Estimates from a network trained on simulations for possibly hypothetical materials (not simulated directly).

crystal	symmetry	method	reflectivity (633 nm) [%]
SnSe₃	Cmcm	ML-DFT-r2SCAN	43.2